Estimates from a network trained on simulations for known or invented materials (not first-principles results):

[ML-r2SCAN+rVV10] MnTe2 in P-3m1, No. 164: formation energy = -0.40 eV per atom